To the reader: each result here is what a machine-learned model estimates the named functional would give, not a calculation or measurement. Some random noise has been added.

Evaluating the minimum segregation energy (interface minus semiconductor interior, at the most favourable site) for a single Mg atom replacing Ge at the junction of GdSi2 and Ge(111) (remark: an idealized interface) with ML-predicted r2SCAN gives about -1.3 eV.
With ML-predicted r2SCAN, the segregation energy (minimum dopant energy over interface sites minus its energy within the semiconductor) for a substitutional Al atom at the interface between Ti2AlN and Si(110) (remark: an idealized interface) is about -1.28 eV.
ML-predicted HSE06 predicts the defect-pair binding energy (all species neutral, positive for attraction) for substitutional N on the O site adjacent to one Y atom in place of a host Ga atom in InGaZnO4 to be -0.2 eV.
Question: For Mg occupying one Si site at the interface that Si(001) forms with Mg (remark: an idealized interface), what is the interface segregation energy (referenced to the dopant inside the semiconductor, negative if the best interface site attracts it) in ML-predicted r2SCAN? Answer: about -2.6 eV.
Note on substitutional Mg at the buried interface of TaNi2Ga-covered Si(110) (remark: an idealized interface): segregation energy per dopant atom with ML-predicted r2SCAN is -2.76 eV.
Turning to Cu(111) in contact with Sc-ended aluminium diboride-type ScB2(0001) across an interface containing an amount of C equivalent to 0.14 ML (remark: this method has passed no lab check, and failed one on pairs that react), the ML-predicted r2SCAN+rVV10 interfacial work of separation (both surfaces relaxed, impurity retained by the one that binds it more strongly) amounts to 3.8 J/m².
Evaluating the pair binding energy (neutral charge states, negative if unbound) for a single Bi atom replacing Si adjacent to one Cu atom in place of a host Ge atom in SiGe, ordered as zinc blende (the real alloy is random) with ML-predicted HSE06 gives 2.0 eV.
For a system consisting of Sn on the Si sublattice at the plane of contact between Zr3Cu4Si2 (relaxed from COD 1539121) and Si(110) (remark: an idealized interface), the ML-predicted r2SCAN segregation energy per dopant atom is -0.94 eV.
Turning to the C-on-Si substitution at the interface of Li on SiGe(110) (remark: an idealized interface), the ML-predicted r2SCAN minimum segregation energy (interface minus semiconductor interior, at the most favourable site) amounts to -0.7 eV.
For reference, the ML-predicted r2SCAN energy of segregation (dopant at the optimal interface site minus dopant in the semiconductor) for an interstitial H atom at the amorphous Al0.6Ti0.4O1.7/Si(001) interface (remark: an idealized interface; a learned potential made the glass) is -0.4 eV.
